Note: every value here is a machine-learned estimate of the named method's result; none was calculated or measured. Some random noise has been added.

In the ML-estimated DFT-r2SCAN description of Bi occupying one Si site at the plane of contact between W and Si(110) (remark: an idealized interface), the dopant segregation energy (best interface site relative to the semiconductor interior, negative if the interface is preferred) is -0.8 eV.
Property: dopant segregation energy; system: an interstitial Ta atom at the interface that Ge(111) forms with Os (remark: an idealized interface); ML-estimated DFT-r2SCAN value: about -3.4 eV.
ML-estimated DFT-r2SCAN predicts the interface segregation energy (referenced to the dopant inside the semiconductor, negative if the best interface site attracts it) for an extra Ru atom between lattice sites placed at the LaRh3 (relaxed from COD 1539391)-on-Si(111) interface (remark: an idealized interface) to be -2.8 eV.
Going by ML-estimated DFT-r2SCAN, the energy of segregation (dopant at the optimal interface site minus dopant in the semiconductor) for an interstitial vanadium atom placed at the Y-on-Si(100) interface (remark: an idealized interface) should be -1.60 eV.
ML-estimated DFT-r2SCAN predicts the segregation energy for substitutional Ga on the Si site in the interfacial region of Ti3Sb/Si(100) (remark: an idealized interface) to be -0.94 eV.
The bulk-to-interface transfer energy (dopant energy at the best interface site minus that in the semiconductor) that ML-estimated DFT-r2SCAN assigns to one As atom in place of a host Si atom at the junction of PdGe (MnP type) and Si(100) (remark: an idealized interface) is about -0.5 eV.
We consider a substitutional Ge atom where Lu meets Si(110) (remark: an idealized interface), for which the ML-estimated DFT-r2SCAN dopant segregation energy (best interface site relative to the semiconductor interior, negative if the interface is preferred) is -0.4 eV.
The dopant segregation energy (best interface site relative to the semiconductor interior, negative if the interface is preferred) obtained with ML-estimated DFT-r2SCAN for In at a site normally held by Si sitting between the EuSi2 film and the SiGe(100) surface (remark: an idealized interface) is about -0.67 eV.
With ML-estimated DFT-r2SCAN, the dopant segregation energy (positive if the dopant prefers the semiconductor interior to every interface site) for the Mn interstitial at the Si(100) face beneath a layer of V2H (relaxed from COD 2300580) (remark: an idealized interface) is about -3.0 eV.
In this work, the segregation energy (negative when the best interface site is more stable than a site inside the semiconductor) for one Mo atom in an interstitial position at the junction of Y2In (relaxed from COD 1539401) and SiGe(100) (remark: an idealized interface) at the ML-estimated DFT-r2SCAN level is -1.8 eV.
Within ML-estimated DFT-r2SCAN, the interfacial segregation energy (energy at the preferred interface site, taking the semiconductor interior as zero) for a single Ni interstitial at the buried interface of Mo (bcc)-covered Si(100) (remark: an idealized interface) comes to about -1.6 eV.
The ML-estimated DFT-r2SCAN number for the interfacial segregation energy of the Mn interstitial at the interface of Ge(100) with an overlayer of WSi2 (remark: an idealized interface) is -2.3 eV.
